Machine-learning estimates, not calculations

* hafnon (HfSiO4), Y at a site normally held by Hf with one Be atom in place of a host Hf atom as its nearest neighbour: estimated HSE06 (remark: shallow levels aren't counted) -2/-3 charge-state transition energy above the VBM 1.87 eV
* HfZrO4 in Pc, interstitial Na beside a La_Hf substitution, an ordered alloy: ML-estimated HSE06 (remark: shallow levels aren't counted) ε(-2/-3) above the valence band maximum 5.54 eV
* silicon, Cr atom at an interstitial site beside an As atom occupying a Si site: ML-predicted HSE06 (remark: shallow levels aren't counted) energy of the +2/+1 transition above the valence band top 0.61 eV
* ferroelectric orthorhombic HfO2, Mn at a site normally held by Hf with the H interstitial as its nearest neighbour: surrogate HSE06 (remark: shallow levels aren't counted) +2/+1 level, VBM-referenced 1.09 eV
* crystalline InGaZnO4, with Ga and Zn ordered in rows, Mn on Zn's site next to Y on In's site: surrogate HSE06 (remark: shallow levels aren't counted) ε(+1/0) − E_V 1.25 eV
* C in Fd-3m, Ba occupying one C site directly beside substitutional Si on the C site: estimated HSE06 (remark: shallow levels aren't counted) location of ε(+2/+1) above the valence band edge 0.83 eV
* zinc-blende GaSb, Al on Ga's site next to interstitial Be: estimated HSE06 (remark: shallow levels aren't counted) E(+2/0) − E_VBM 0.35 eV
* cubic Y2O3 in Ia-3, C_O substitutional defect and C occupying one Y site on neighbouring sites: ML-predicted HSE06 (remark: shallow levels aren't counted) thermodynamic charge transition level (+7/+5) from the valence band 1.46 eV
* β-Si3N4, single Mg atom replacing Si as a nearest neighbour of the As_Si substitutional defect: ML-HSE06 (remark: shallow levels aren't counted) ε(+1/0) − E_V 0.16 eV
* α-quartz SiO2, Sb_Si substitutional defect and N occupying one O site side by side: surrogate HSE06 (remark: shallow levels aren't counted) 0/-2 thermodynamic level (from VBM) 6.3 eV
* germanium, Au_Ge-F_i complex: surrogate HSE06 (remark: shallow levels aren't counted) -1/-2 charge-state transition energy above the VBM 0.48 eV
* cubic BN, complex of a molybdenum atom occupying a boron site and a zirconium atom occupying a boron site: estimated HSE06 (remark: shallow levels aren't counted) (0/-1) level measured from the valence band maximum 4.95 eV